Surrogate-model predictions for possibly hypothetical materials.

We ran ML-r2SCAN+rVV10 with HSE06 band edges on a film of rock-salt TbAs(100) on cubic ScPtSb(110) (remark: this method failed a lab check; 4f levels left out) and found that its n-SBH is 0.89 eV.

We ran ML-r²SCAN on Al$_{4}$IrMg$_{2}$Ni$_{2}$Ti$_{3}$ [P4/nmm, #129] and found that its shear modulus μ is 66 GPa.

We ran an ML model of a dielectric-dependent hybrid+SOC on Sr0.5Pb0.5HfO3/BiYO3 on PbHf0.25Sn0.75O3(001) (remark: this method failed a lab check) and found that its barrier height for holes going from Sr$_{0.5}$Pb$_{0.5}$HfO$_{3}$ to BiYO$_{3}$ is -0.28 eV.

When a-SiO$_{2}$-La$_{2}$O$_{3}$-Y$_{2}$O$_{3}$ (22.8 mol% La$_{2}$O$_{3}$ and 11.4 mol% Y$_{2}$O$_{3}$, balance SiO$_{2}$) is calculated with an ML model of a learned potential, the mass density (ρ) is 4.36 g/cm³.

We ran ML-r2SCAN+rVV10 with HSE06 band edges on the monoclinic SrBi$_{2}$O$_{4}$(100)/cubic FeSi(100) heterojunction and found that its barrier height for holes going from SrBi$_{2}$O$_{4}$ to FeSi is -1.95 eV.

When the TaPd$_{3}$/F-terminated diamond(111) interface is calculated with ML-r2SCAN with HSE06 band edges (remark: this method failed a lab check), the n-SBH is 0.67 eV.

We ran ML-r2SCAN+rVV10 with HSE06 band edges on a film of fcc Pt(111) on orthorhombic Ag$_{2}$SeO$_{4}$(011), coincidence cell 2 (remark: this method failed a lab check) and found that its n-SBH is 0.72 eV.

When a-Al$_{2}$O$_{3}$-HfO$_{2}$-SiO$_{2}$ (34.2 mol% Al$_{2}$O$_{3}$ and 18.8 mol% SiO$_{2}$, balance HfO$_{2}$) is calculated with ML-r²SCAN (remark: a learned potential made the glass), the static dielectric constant ε$_{0}$ is 11.2.